Calculated results with some random noise added

monoclinic ZrO2, Ca_Zr-La_Zr complex by approximate HSE06 -> binding energy (Fermi level at mid-gap) -0.27 eV
crystalline InGaZnO4, with Ga and Zn ordered in rows, complex of substitutional magnesium on the zinc sublattice and a V_In vacancy by approximate HSE06 (remark: the host may rearrange around Mg_Zn–v_In(0); Mg_Zn–v_In can rearrange into a lower defect; the host may rearrange around v_In(0)) -> binding energy evaluated at the valence band's top -0.53 eV
4H-SiC, complex of fluorine on the carbon site and phosphorus substituting for carbon by approximate HSE06 -> charge-conserving binding energy for F_C(-1) + P_C(+1) → F_C–P_C(0) 1.4 eV
wurtzite GaN (P63mc), single Li atom replacing Ga next to the O-on-N substitution by approximate HSE06 -> binding energy (positive if they attract) (Fermi level at the valence band's top) 0.72 eV
baddeleyite-type HfO2, La substituting for Hf and substitutional Si on the Hf site side by side by approximate HSE06 -> energy gain upon La_Hf(0) + Si_Hf(0) → La_Hf–Si_Hf(0) 1.23 eV
alpha-Al2O3 (R-3c), complex of Si replacing an Al atom and the Al vacancy by approximate HSE06 (remark: Si_Al–v_Al can rearrange into a lower defect; v_Al can rearrange into a lower defect) -> stabilization energy of the pair in Si_Al(+1) + v_Al(-1) → Si_Al–v_Al(0) 0.92 eV